Please note that all values here are machine-learned estimates of the indicated method's results, not actual calculations or measurements. Some random noise has been added.

The estimated DFT-HSE06 number for the association energy for neutral defects (positive = bound) of Sb on Si's site next to Sb on Si's site in diamond cubic Si (Fd-3m) is 0.2 eV.
The estimated r2SCAN+rVV10 work of separation (relaxed separated slabs minus the joined interface, per unit area, with the impurity on its preferred side) for NiAl(110) deposited over 12.0 Zr atoms per square nanometre on YF3(010) (β-YF3 structure) (remark: this method failed a lab check: a work of adhesion's change between two substrates) is about 1.0 J m⁻².
For a system consisting of a pair made of Co at an interstitial site and a substitutional P impurity at the O site (Coᵢ–P_O) in tetragonal TiSrO₃ (I4/mcm, #140), the estimated DFT-HSE06 complex binding energy (positive means attraction) for neutral defects is about 3.3 eV.
Note that the estimated DFT-r2SCAN dopant segregation energy for an extra S atom between lattice sites at the Si(111) face beneath a layer of HfGe (remark: an idealized interface) is -1.7 eV.
Estimated interstitial trapping energy (energy before capture minus energy after, neutral charge states throughout) for one O atom in an interstitial position added to a dopant-vacancy complex of composition P2V in diamond cubic Si (estimated DFT-HSE06): 2.5 eV.
[estimated DFT-HSE06] The binding energy (positive if they attract) (between neutral defects) for In on Ge's site next to interstitial W in diamond-cubic Ge (Fd-3m) is 1.2 eV.
Question: For an interstitial H atom at the plane of contact between Er and Si(111) (remark: an idealized interface), what is the segregation energy in estimated DFT-r2SCAN? Answer: about -2.3 eV.
